Estimated by a model fitted to DFT

## dysprosium dihydride (111)/zirconium monotelluride (10-10) stack
ML-estimated r2SCAN+rVV10 results
interface separation energy: 1.1 J m⁻²

## Fd-3m ZrMo2(100) on Fm-3m Pt(100)
ML-estimated r2SCAN+rVV10 results
interface separation energy: 5.85 J m⁻²

## ruthenium diboride (001)/Ru2B3(10-12) stack
ML-estimated r2SCAN+rVV10 results
interface separation energy: 4.91 J m⁻²

## cubic zinc sulfide (110)/NdPdBi(110) stack
ML-estimated r2SCAN+rVV10 results
interface separation energy: 0.92 J m⁻²

## scandium dodecaboride (110)/hafnium diboride (10-11) stack
ML-estimated r2SCAN+rVV10 results
interface separation energy: 3.89 J m⁻²

## C2/m Nb2Se(100) on F-43m GaAs(110)
ML-estimated r2SCAN+rVV10 results
remark: this method failed a lab check: work of separation
interface separation energy: 1.12 J m⁻²

## molybdenum phosphide (10-10)/cobalt digermanide (110) stack
ML-estimated r2SCAN+rVV10 results
interface separation energy: 2.63 J m⁻²

## YGe(001)/TaRu(110) stack
ML-estimated r2SCAN+rVV10 results
interface separation energy: 2.86 J m⁻²

## CaAg(001)/tungsten carbide (10-11) stack
ML-estimated r2SCAN+rVV10 results
interface separation energy: 2.43 J m⁻²

## PtSn(10-10)/barium ditelluride (112) stack
ML-estimated r2SCAN+rVV10 results
remark: this method failed a lab check: work of separation
interface separation energy: 0.91 J m⁻²

## Mo2GaC(10-12)/nickel oxide (100) stack
ML-estimated r2SCAN+rVV10 results
remark: this method failed a lab check: work of separation
interface separation energy: 1.8 J m⁻²

## magnesium stannide (110)/lutetium titanate (110) stack
ML-estimated r2SCAN+rVV10 results
interface separation energy: 1.04 J m⁻²

## lead(II) oxide (100)/germanium monosulfide (100) stack
ML-estimated r2SCAN+rVV10 results
interface separation energy: 0.36 J m⁻²

## lanthanum monosulfide (100)/scandium trialuminide (111) stack
ML-estimated r2SCAN+rVV10 results
interface separation energy: 1.34 J m⁻²

## PdHg(110)/gallium selenide (0001) [P63/mmc] stack
ML-estimated r2SCAN+rVV10 results
remark: this method failed a lab check: work of separation
interface separation energy: 0.45 J m⁻²

## PrMg2(100)/bcc tungsten(100) stack
ML-estimated r2SCAN+rVV10 results
interface separation energy: 3.53 J m⁻²